Surrogate-model predictions

According to ML-predicted r2SCAN+rVV10, niobium diantimonide (001) grown on beryllium aluminate (100) (remark: this method failed a lab check: work of separation) has a work per unit area to separate the interface into two free surfaces of 1.6 J/m². According to ML-predicted r2SCAN+rVV10, zirconium monosilicide (010) grown on silica(100) (I-42d) (remark: this method failed a lab check: work of separation) has a work per unit area to separate the interface into two free surfaces of 1.6 J/m². According to ML-predicted r2SCAN+rVV10, cubic carbon(111) grown on Sr<sub>3</sub>GaN<sub>3</sub>(0001) has a work per unit area to separate the interface into two free surfaces of 2.4 J/m². At the ML-predicted r2SCAN+rVV10 level, Pm-3m VRh3(100) on I4/mmm Pt2Si(112) shows a work per unit area to separate the interface into two free surfaces of 4.3 J/m². According to ML-predicted r2SCAN+rVV10, HfSiS(001) grown on Pt<sub>2</sub>Ge<sub>3</sub>(201) has a work per unit area to separate the interface into two free surfaces of 0.6 J/m². According to ML-predicted r2SCAN+rVV10, ScAl<sub>3</sub>C<sub>3</sub>(0001) grown on ceria(111) has a work per unit area to separate the interface into two free surfaces of 2 J/m². At the ML-predicted r2SCAN+rVV10 level, molybdenum disilicide (001) grown on C-type praseodymium(III) oxide (110) (remark: this method failed a lab check: work of separation) shows a work per unit area to separate the interface into two free surfaces of 1.7 J/m². According to ML-predicted r2SCAN+rVV10, samarium(0001) grown on cubic gallium nitride (111)A (remark: this method failed a lab check: work of separation) has a work per unit area to separate the interface into two free surfaces of 3.6 J/m². According to ML-predicted r2SCAN+rVV10, I4/mmm In(110) on Fm-3m YB12(100) has a work per unit area to separate the interface into two free surfaces of 1.9 J/m². According to ML-predicted r2SCAN+rVV10, holmium(10-10) grown on potassium oxide (111) (remark: this method failed a lab check: work of separation) has a work per unit area to separate the interface into two free surfaces of 0.9 J/m². At the ML-predicted r2SCAN+rVV10 level, Pm-3n Nb3Pt(111) on P63/mmc Sr(0001) shows a work per unit area to separate the interface into two free surfaces of 2.3 J/m². According to ML-predicted r2SCAN+rVV10, Pm-3m YbIn(110) on C2/c Cu6Sn5(001) has a work per unit area to separate the interface into two free surfaces of 2.2 J/m². According to ML-predicted r2SCAN+rVV10, protactinium nitride (111) grown on thallium(10-11) has a work per unit area to separate the interface into two free surfaces of 2.1 J/m². At the ML-predicted r2SCAN+rVV10 level, Co<sub>2</sub>FeAl(100) grown on zirconium nitride (100) shows a work per unit area to separate the interface into two free surfaces of 2.7 J/m². At the ML-predicted r2SCAN+rVV10 level, Fm-3m Pb(111) on Pm-3m YPt3(100) shows a work per unit area to separate the interface into two free surfaces of 2.9 J/m². At the ML-predicted r2SCAN+rVV10 level, Pt<sub>3</sub>Te<sub>4</sub>(0001) grown on cubic hafnium oxide (110) (remark: this method failed a lab check: work of separation) shows a work per unit area to separate the interface into two free surfaces of 0.6 J/m². At the ML-predicted r2SCAN+rVV10 level, holmium(10-10) grown on BaMoO<sub>3</sub>(110) shows a work per unit area to separate the interface into two free surfaces of 3.2 J/m². According to ML-predicted r2SCAN+rVV10, silver(111) grown on aluminum arsenide (110) (remark: this method failed a lab check: work of separation) has a work per unit area to separate the interface into two free surfaces of 1.2 J/m². At the ML-predicted r2SCAN+rVV10 level, Bi<sub>2</sub>In<sub>4</sub>S<sub>9</sub>(001) grown on calcium zirconate (100) shows a work per unit area to separate the interface into two free surfaces of 1.3 J/m². At the ML-predicted r2SCAN+rVV10 level, magnesium heptaboride (001) grown on AlInN<sub>2</sub>(100) [wurtzite (11-20)] shows a work per unit area to separate the interface into two free surfaces of 3.2 J/m². At the ML-predicted r2SCAN+rVV10 level, P21/c SrBiO3(10-1) on R-3m RbDyO2(0001) shows a work per unit area to separate the interface into two free surfaces of 0.5 J/m². At the ML-predicted r2SCAN+rVV10 level, Cmcm ScGe2(010) on P-3m1 Ni2In3(10-10) shows a work per unit area to separate the interface into two free surfaces of 2.4 J/m². At the ML-predicted r2SCAN+rVV10 level, hafnium carbide (100) grown on platinum(100) shows a work per unit area to separate the interface into two free surfaces of 4.1 J/m². According to ML-predicted r2SCAN+rVV10, CoSn(0001) grown on Gd<sub>2</sub>BiO<sub>2</sub>(103) has a work per unit area to separate the interface into two free surfaces of 1.8 J/m². According to ML-predicted r2SCAN+rVV10, VIr<sub>3</sub>(100) grown on hexagonal molybdenum disulfide (0001) (remark: this method failed a lab check: work of separation) has a work per unit area to separate the interface into two free surfaces of 2.2 J/m². At the ML-predicted r2SCAN+rVV10 level, calcium tungstate (112) grown on copper zinc germanium selenide (101) shows a work per unit area to separate the interface into two free surfaces of 0.5 J/m². At the ML-predicted r2SCAN+rVV10 level, V<sub>3</sub>B<sub>4</sub>(001) grown on titanium disilicide (010) (Fddd) shows a work per unit area to separate the interface into two free surfaces of 4.2 J/m². According to ML-predicted r2SCAN+rVV10, Y<sub>2</sub>BiO<sub>2</sub>(101) grown on NbGa<sub>3</sub>(112) has a work per unit area to separate the interface into two free surfaces of 1.3 J/m². At the ML-predicted r2SCAN+rVV10 level, R-3m Bi(01-12) on Fm-3m Rb2Se(111) (remark: this method failed a lab check: work of separation) shows a work per unit area to separate the interface into two free surfaces of 0.2 J/m². At the ML-predicted r2SCAN+rVV10 level, PdCu<sub>3</sub>(100) grown on Sr<sub>3</sub>BiN(100) (remark: this method failed a lab check: work of separation) shows a work per unit area to separate the interface into two free surfaces of 1.4 J/m². At the ML-predicted r2SCAN+rVV10 level, neodymium aluminate (01-12) grown on ferroelectric orthorhombic zirconia(100) shows a work per unit area to separate the interface into two free surfaces of 2.5 J/m². At the ML-predicted r2SCAN+rVV10 level, P63/mmc TaS2(0001) on Im-3m Li(110) shows a work per unit area to separate the interface into two free surfaces of 2.6 J/m².